# Properties predicted by machine learning (not simulated directly)

cadmium metasilicate (CdSiO3) [P2_1/c]
functional: ML-DFT (r2SCAN)
shear modulus: 44 GPa

Y6PTe3O2 [C2/m]
functional: ML-r²SCAN+rVV10
shear modulus: 51 GPa

TiVCr2 [Fm-3m]
functional: ML-DFT (r2SCAN)
shear modulus: 44 GPa

LiBaInS3 [Aem2]
functional: ML-r²SCAN+D4
shear modulus: 20 GPa

NH4B6PO10(OH)4·H2O [P-1]
functional: ML-r²SCAN+rVV10
shear modulus: 16 GPa

CePdP [P-6]
functional: ML-DFT (r2SCAN)
shear modulus: 47 GPa

K2CdGeTeSe3 [Cm]
functional: ML-r²SCAN+rVV10
shear modulus: 11 GPa

SrSbVO6 [P3]
functional: ML-DFT (r2SCAN)
shear modulus: 42 GPa